Approximate values: calculated results with some random noise added.

The table lists the approximate r2SCAN meta-GGA migration barrier (within the (0 0 1) plane) for S migration by the vacancy mechanism in ZnO (P63mc, wurtzite, on O's site, paired with a vacancy of O, charge +2) as 1.36 eV.
For a defect pair of P substituting for Si and P substituting for C (P(Si)–P(C)) in 4H-silicon carbide, the approximate HSE06 hybrid DFT metastable transition level above valence band (+2/+1) is about 2.8 eV.
Checked the approximate r2SCAN+rVV10 work of separation for an Imma Ca3GeO(110)/R-3m MgAl2Se4(0001) junction and got 0.57 J/m².
For P4/nmm BaHBr(001) grown on Fm-3m CaTe(100), the approximate r2SCAN+rVV10 with HSE06 band edges valence offset (film less substrate) is -2.31 eV.
Entry for interstitial H at the Si0.5Ge0.5/Ge(001) interface (0.78 × 10¹⁴ atoms per square centimeter) (remark: the alloy is an ordered stand-in): approximate r2SCAN meta-GGA segregation energy (from the interior of Si0.5Ge0.5) = about -0.02 eV.
For the work of separation of a F-43m CdTe(110)/P31c Si3N4(10-10) junction, approximate r2SCAN+rVV10 yields about 0.91 J/m².
The table lists the approximate r2SCAN+rVV10 with HSE06 band edges electron barrier from the lower sheet into the upper for the Mg(OH)2/PbFI vdW heterojunction as 2.92 eV.
Our approximate r2SCAN (Ansatz, on a learned potential's structure, mesh ang: 24, spin orbit: True) estimate of the segregation energy per defect for a Σ11(113) grain boundary in Ir with H in hole 1 is about -0.07 eV.
In the approximate HSE06 hybrid DFT description of a defect pair of a vacant Be site and Li substituting for Be (Va(Be)–Li(Be)) in wurtzite beryllium oxide (remark: Li_Be–v_Be can rearrange into a lower defect), the binding energy (positive if they attract) (between neutral defects) is 1.5 eV.
The approximate r2SCAN (VASP, unrelaxed) value of the shift of the electron barrier for the B-on-Si defect in atomic layer 2 (site 5, next to 4 Si atoms) of the Si/amorphous Ti0.50Si0.50 junction, wide sample 6 is about 0.12 eV.
Checked the approximate HSE06 hybrid DFT metastable transition level below conduction band (+7/+6) for a defect pair of N substituting for O and N substituting for O (N(O)–N(O)) in anatase (titanium dioxide) (remark: N_O–N_O(+6) may not be converged; a level of N_O–N_O may be missing) and got 3.0 eV.
Entry for a defect pair of F substituting for O and Cu substituting for Zn (F(O)–Cu(Zn)) in wurtzite zinc oxide: approximate HSE06 hybrid DFT binding energy (positive if they attract) (between neutral defects) = 0.2 eV.
This section concerns a-Ti0.50Si0.50/Si interface model 1 with B_Si in plane 5 (site 1, 4 Si in the first shell), whose shift of the electron barrier in approximate r2SCAN (Ansatz, on VASP's structure) is about 0.7 eV.
In approximate r2SCAN meta-GGA, the energy relative to the main interface site (in place of As, in the interior of In0.5Al0.5As) associated with phosphorus substituted for arsenic at the interface of In0.5Al0.5As grown on In0.5Ga0.5As(001) (1.44 × 10¹⁴ atoms per square centimeter) is 0.0 eV.
For a system consisting of Pnma LaInO3(100) grown on Pca21 Bi2MoO6(100), the approximate r2SCAN+rVV10 with HSE06 band edges valence offset (film less substrate) is -0.06 eV.
